Estimated by a model fitted to DFT

monoclinic TaSb2(20-1) grown on rhombohedral NaYS2(10-14)
functional: ML-estimated r²SCAN+rVV10
remark: this method failed a lab check: work of separation
W_sep: 0.39 J/m^2

orthorhombic HfSi(210) grown on orthorhombic PtO2(010)
functional: ML-estimated r²SCAN+rVV10
remark: this method failed a lab check: work of separation
W_sep: 3.81 J/m^2

Pbcn CaNb2O6(010) on P2/c InTaO4(110)
functional: ML-estimated r²SCAN+rVV10
W_sep: 1.19 J/m^2

cubic ZrRu(111) grown on orthorhombic LaOS(111)
functional: ML-estimated r²SCAN+rVV10
remark: this method failed a lab check: work of separation
W_sep: 2.76 J/m^2

cubic Ti2C(110) grown on orthorhombic Sr2In2O5(100)
functional: ML-estimated r²SCAN+rVV10
remark: this method failed a lab check: work of separation
W_sep: 5.73 J/m^2

cubic TiN(100) grown on orthorhombic BaCl2(100)
functional: ML-estimated r²SCAN+rVV10
remark: this method failed a lab check: work of separation
W_sep: 0.38 J/m^2

K(110) on ThO2(110) (fluorite structure)
functional: ML-estimated r²SCAN+rVV10
remark: this method failed a lab check: a work of adhesion's change between two substrates
W_sep: 0.55 J/m^2

cubic MgSe(100) grown on cubic ZnSe(110)
functional: ML-estimated r²SCAN+rVV10
W_sep: 0.58 J/m^2

tetragonal BaWO4(001) grown on orthorhombic SiS2(110)
functional: ML-estimated r²SCAN+rVV10
W_sep: 0.23 J/m^2

tetragonal TbAsO4(100) grown on hexagonal CuI(10-10)
functional: ML-estimated r²SCAN+rVV10
W_sep: 0.37 J/m^2

tetragonal Ti4O5(100) grown on hexagonal V2GaC(0001)
functional: ML-estimated r²SCAN+rVV10
W_sep: 3.31 J/m^2

hexagonal LaZn5(10-10) grown on orthorhombic Bi2SiO5(100)
functional: ML-estimated r²SCAN+rVV10
remark: this method failed a lab check: work of separation
W_sep: 2.43 J/m^2